Surrogate-model predictions (not first-principles results):

Within ML-r²SCAN+rVV10, tetragonal SnO$_2$(101) with a tetragonal Cu$_2$HgGeS$_4$(103) overlayer, lattice match 2 (remark: this method failed a lab check) is found to have an interface separation energy of 1.01 J/m².